Surrogate-model predictions

| Formula | Functional | Remark | Work of separation W_sep [J m-2] |
|---|---|---|---|
| I4/mcm Cr5B3(001) on Fm-3m CaO(100) | estimated r2SCAN+rVV10 | this method failed a lab check: work of separation | 1.36 |
| P63/mmc RhTe(10-11) on Cmcm BaZnOS(001) | estimated r2SCAN+rVV10 | this method failed a lab check: work of separation | 0.91 |
| film of TiAl (001) on Cd (101̄0) | estimated r2SCAN+rVV10 | - | 3.05 |
| P4/mmm FePt(101) on I4/mcm Ta5Si3(110) | estimated r2SCAN+rVV10 | - | 4.17 |
| film of VP (101̄0) on RbSmO₂ (0001) | estimated r2SCAN+rVV10 | this method failed a lab check: work of separation | 0.39 |
| film of LaCu₂ (0001) on Tm (101̄1) | estimated r2SCAN+rVV10 | - | 2.97 |
| film of FeCo (110) on Ru (0001) | estimated r2SCAN+rVV10 | - | 5.29 |
| CuAu (101) on a TaB (101) substrate | estimated r2SCAN+rVV10 | this method has passed no lab check, and failed one on pairs that react | 3.22 |